Surrogate-model predictions

Fd-3m LaRu2(110) on Pnma CaSnO3(001) | estimated r2SCAN+rVV10 (remark: this method failed a lab check: work of separation) | work of separation: 2.81 J/m²
Pm-3m ZrRu(110) on P63/mmc Dy(0001) | estimated r2SCAN+rVV10 | work of separation: 3.21 J/m²
Na(110) on GaPO4(01−12) (berlinite structure) | estimated r2SCAN+rVV10 (remark: this method failed a lab check: a work of adhesion's change between two substrates) | work of separation: 1.6 J/m²
Ti5Si4(101)/Ag3PS4(100) | estimated r2SCAN+rVV10 (remark: this method failed a lab check: work of separation) | work of separation: 2.2 J/m²
Pm-3m CoGa(110) on Pnma GdScO3(001) | estimated r2SCAN+rVV10 (remark: this method failed a lab check: work of separation) | work of separation: 1.49 J/m²
P63/mmc Mg(0001) on Cmcm CaTi2O4(021) | estimated r2SCAN+rVV10 | work of separation: 2.07 J/m²
PtSi(101)/CuRhO2(10-14) | estimated r2SCAN+rVV10 (remark: this method failed a lab check: work of separation) | work of separation: 2.6 J/m²
HoHg(110)/hexagonal CdSe(11-20) | estimated r2SCAN+rVV10 (remark: this method failed a lab check: work of separation) | work of separation: 1.44 J/m²
Ti5Se4(100)/Pt(111) | estimated r2SCAN+rVV10 | work of separation: 2.54 J/m²
MgO(100)/InTaO4(110) | estimated r2SCAN+rVV10 | work of separation: 1.08 J/m²
CsS(101)/HfS3(001) | estimated r2SCAN+rVV10 | work of separation: 0.3 J/m²
Re(0001)/BaO(100) | estimated r2SCAN+rVV10 (remark: this method failed a lab check: work of separation) | work of separation: 1.08 J/m²
P63/mmc Pm(0001) on Pnma Ni2Si(001) | estimated r2SCAN+rVV10 | work of separation: 3.59 J/m²
Pm-3m NiAl(110) on I4/m Ti5Te4(110) | estimated r2SCAN+rVV10 | work of separation: 1.09 J/m²
Y3TaO7(010)/SrSb2O6(10-12) | estimated r2SCAN+rVV10 | work of separation: 1.36 J/m²
Ir4Si5(10-1)/Ge2Sb2Te5(0001) | estimated r2SCAN+rVV10 (remark: this method failed a lab check: work of separation) | work of separation: 0.81 J/m²
MgH2(110)/KCl(110) | estimated r2SCAN+rVV10 | work of separation: 0.54 J/m²
Ti3SiC2(0001)/RuAl(100) | estimated r2SCAN+rVV10 | work of separation: 7.21 J/m²
Cmcm CaAg(001) on R-3m HgIn(10-14) | estimated r2SCAN+rVV10 | work of separation: 1.78 J/m²
Pm-3m BaMoO3(111) on R-3c Al2O3(0001) | estimated r2SCAN+rVV10 (remark: this method failed a lab check: work of separation) | work of separation: 2.68 J/m²
Ca2PI(10-14)/ZnSnSb2(110) | estimated r2SCAN+rVV10 | work of separation: 0.61 J/m²
FePt(001)/Nb2Se3(10-1) | estimated r2SCAN+rVV10 | work of separation: 2.11 J/m²
Ta2O5(111) covered by W(110) | estimated r2SCAN+rVV10 (remark: this method failed a lab check: a work of adhesion's change between two substrates) | work of separation: 1.9 J/m²
Pm-3m BaNbO3(100) on P21/m ZrTe3(001) | estimated r2SCAN+rVV10 | work of separation: 1.38 J/m²
TaRu(101)/Cu2CdSiTe4(103) | estimated r2SCAN+rVV10 (remark: this method failed a lab check: work of separation) | work of separation: 2.38 J/m²
RuB2(110)/NdPt2(110) | estimated r2SCAN+rVV10 | work of separation: 3.56 J/m²
InF3(0001)/BaI2(001) | estimated r2SCAN+rVV10 | work of separation: 0.67 J/m²
Co2Si(100)/Bi2Ru2O7(100) | estimated r2SCAN+rVV10 | work of separation: 3.1 J/m²
Mo(110) on OsB2(210) (ruthenium diboride structure) | estimated r2SCAN+rVV10 (remark: this method has passed no lab check, and failed one on pairs that react) | work of separation: 4.55 J/m²
Ti3Al(0001)/B13C2(0001) | estimated r2SCAN+rVV10 | work of separation: 5.24 J/m²
CaZrO3(001) covered by Pd(001) | estimated r2SCAN+rVV10 (remark: this method failed a lab check: a work of adhesion's change between two substrates) | work of separation: 1.37 J/m²
Fm-3m Li2Te(110) on P2/c Lu2WO6(001) | estimated r2SCAN+rVV10 | work of separation: 0.82 J/m²